Estimated by a model fitted to DFT

{"formula": "LiTaO3", "sg": "R3c", "case": "Sb migration by the interstitial mechanism, rhombohedral, charge +3", "xc": "ML-HSE06", "migration barrier [eV]": 2.09}
{"formula": "HfO₂", "sg": "P2₁/c", "case": "V_O-mediated S_O diffusion, monoclinic, 2- charge state", "xc": "ML-HSE06", "migration barrier [eV]": 3.46}
{"formula": "SnO", "sg": "P4/nmm", "case": "interstitial Fe (Feᵢ) diffusion, tetragonal, 3+ charge state", "xc": "estimated HSE06", "migration barrier [eV]": 0.74}
{"formula": "C", "sg": "Fd-3m", "case": "Ag migration by the interstitial mechanism, diamond-cubic, charge 0", "xc": "ML-predicted r2SCAN", "migration barrier [eV]": 1.78}
{"formula": "Ge", "sg": "Fd-3m", "case": "Re migration by the interstitial mechanism, diamond-cubic, charge -1", "xc": "estimated HSE06", "migration barrier [eV]": 1.06}
{"formula": "BN", "sg": "F-43m", "case": "V_N-mediated Br_N diffusion, zinc-blende, 1- charge state", "xc": "ML-estimated r2SCAN", "migration barrier [eV]": 6.26}
{"formula": "ZnTe", "sg": "F-43m", "case": "interstitial La (Laᵢ) diffusion, zinc-blende, 1+ charge state", "xc": "ML-predicted r2SCAN", "migration barrier [eV]": 1.23}
{"formula": "ZnO", "sg": "P6₃mc", "case": "interstitial Ge (Geᵢ) diffusion, wurtzite, neutral charge state", "xc": "ML-estimated r2SCAN", "migration barrier [eV]": 0.8}